Rough figures, taken from calculations and perturbed at random

crystal  space group  system  functional  remark  result
α-quartz SiO2  P3221  Mg_Si-N_O complex  approximate HSE06  Mg_Si–N_O can rearrange into a lower defect  -1/-2 thermodynamic level (from VBM) 4.77 eV
θ-Al2O3  -  O vacancy  approximate HSE06  -  transition level above valence band (0/-1) 6.3 eV